Surrogate-model predictions

Calculations on Yᵢ diffusion in CdTe (q=+3) with ML-estimated r2SCAN meta-GGA yield a migration barrier of 1.04 eV.
With ML-predicted r2SCAN meta-GGA, we obtain for Niᵢ diffusion in 3C-SiC (q=+1) a migration barrier of 1.87 eV.
With estimated r2SCAN meta-GGA, we obtain for Bi migration by the interstitial mechanism in Si2N2O (space group Cmc21) (orthorhombic, charge +3) a migration barrier of 1.35 eV.
Calculations on Pᵢ diffusion in Ge (q=+3) with ML-predicted r2SCAN meta-GGA yield a migration barrier of 1.21 eV.
With surrogate HSE06 hybrid DFT, we obtain for Geᵢ diffusion in ZnTe (q=+4) a migration barrier of 1.38 eV.
Calculations on N migration by the interstitial mechanism in Cu2O (space group Pn-3m) (cuprite, charge +3) with ML-HSE06 hybrid DFT yield a migration barrier of 1.01 eV.
With ML-estimated HSE06 hybrid DFT, we obtain for Brᵢ diffusion in hexagonal La₂O₃ (q=-1) a migration barrier of 0.86 eV.
Calculations on Ga migration by the interstitial mechanism in Y3Al5O12 (space group Ia-3d) (garnet, charge +1) with ML-r2SCAN meta-GGA yield a migration barrier of 0.77 eV.
Calculations on vacancy-mediated lanthanum diffusion on the aluminum sublattice in AlAs (q=-3) with estimated HSE06 hybrid DFT yield a migration barrier of 2.35 eV.
Calculations on Cr migration by the interstitial mechanism in Si (space group Fd-3m) (diamond-cubic, charge -1) with estimated r2SCAN meta-GGA yield a migration barrier of 0.77 eV.
Calculations on vacancy-mediated tantalum diffusion on the gallium sublattice in β-Ga₂O₃ (q=-1) with ML-estimated r2SCAN meta-GGA yield a migration barrier of 2.38 eV.
Calculations on Pd migration by the interstitial mechanism in SiGe (space group F-43m) (ordered zinc-blende, charge +1) with ML-estimated HSE06 hybrid DFT yield a migration barrier of 0.35 eV.
Calculations on P migration by the interstitial mechanism in ZnSe (space group F-43m) (zinc-blende, charge -1) with ML-predicted r2SCAN meta-GGA yield a migration barrier of 0.83 eV.
With ML-HSE06 hybrid DFT, we obtain for vacancy-mediated gallium diffusion on the germanium sublattice in rutile GeO₂ (q=-5) a migration barrier of 2.52 eV.
Calculations on Yᵢ diffusion in ZnO (q=+3) with ML-predicted r2SCAN meta-GGA yield a migration barrier of 1.08 eV.
Calculations on Nᵢ diffusion in wurtzite BeO (q=+3) with ML-estimated r2SCAN meta-GGA yield a migration barrier of 1.94 eV.
Calculations on Geᵢ diffusion in bixbyite Y₂O₃ (q=+2) with ML-estimated r2SCAN meta-GGA yield a migration barrier of 1.5 eV.
With ML-predicted r2SCAN meta-GGA, we obtain for Moᵢ diffusion in ordered zincblende In₀.₅Ga₀.₅As (q=0) a migration barrier of 0.74 eV.
With ML-estimated r2SCAN meta-GGA, we obtain for Fᵢ diffusion in rocksalt TiC a migration barrier of 3.3 eV.
With ML-predicted r2SCAN meta-GGA, we obtain for vacancy-mediated tellurium diffusion on the sulfur sublattice in zincblende ZnS (q=0) a migration barrier of 2.78 eV.
With estimated r2SCAN meta-GGA, we obtain for I migration by the interstitial mechanism in YF3 (space group Pnma) (orthorhombic, charge +3) a migration barrier of 1.67 eV.
With ML-predicted r2SCAN meta-GGA, we obtain for Zrᵢ diffusion in rhombohedral LiTaO₃ (q=+4) a migration barrier of 3.5 eV.
With surrogate r2SCAN meta-GGA, we obtain for Sc migration by the interstitial mechanism in MoS2 (space group P63/mmc) (bulk 2H, charge +1) a migration barrier of 1.44 eV.
With ML-estimated r2SCAN meta-GGA, we obtain for Seᵢ diffusion in monoclinic HfO₂ (q=0) a migration barrier of 1.96 eV.
Calculations on Iᵢ diffusion in hexagonal BN (q=-1) with ML-r2SCAN meta-GGA yield a migration barrier of 0.26 eV.
Calculations on Pt migration by the interstitial mechanism in Sc2O3 (space group Ia-3) (bixbyite, charge +1) with ML-predicted r2SCAN meta-GGA yield a migration barrier of 1.39 eV.
With ML-estimated r2SCAN meta-GGA, we obtain for Asᵢ diffusion in bulk 2H-WSe₂ (q=0) a migration barrier of 0.9 eV.
Calculations on Zrᵢ diffusion in bixbyite In₂O₃ (q=+2) with surrogate HSE06 hybrid DFT yield a migration barrier of 1.8 eV.
With ML-estimated r2SCAN meta-GGA, we obtain for Siᵢ diffusion in zincblende BAs (q=+4) a migration barrier of 2.28 eV.
With surrogate HSE06 hybrid DFT, we obtain for As migration by the interstitial mechanism in TiO2 (space group P42/mnm) (rutile, charge +3) a migration barrier of 1.25 eV.
With ML-estimated r2SCAN meta-GGA, we obtain for Brᵢ diffusion in GaSb (q=-1) a migration barrier of 1.01 eV.
Calculations on vacancy-mediated lithium diffusion on the aluminum sublattice in AlN (q=-5) with ML-predicted r2SCAN meta-GGA yield a migration barrier of 2.09 eV.